Surrogate-model predictions for known or invented materials.

NiGa on AlGaN2(0001) was studied in ML-r2SCAN with HSE06 band edges (remark: this method failed a lab check), where its electron injection barrier equals 1.97 eV.

Tl₄In₃AlS₈ (space group No. 9) was studied in ML-hybrid DFT (HSE06), where its estimated band gap equals 2.43 eV.

Within ML-DFT (r2SCAN), TiGaBr₂ (space group No. 165) is found to have a plasma energy of 2.07 eV.

Within an ML model of a dielectric-dependent hybrid + SOC, the interface of LaScO₃ with PbTiₓGe₁₋ₓO₃ (x = 0.25), coherently strained to (001)-oriented PbSnO₃ (remark: this method failed a lab check) is found to have a band offset VBM(LaScO₃) − VBM(PbTi₀.₂₅Ge₀.₇₅O₃) of -0.97 eV.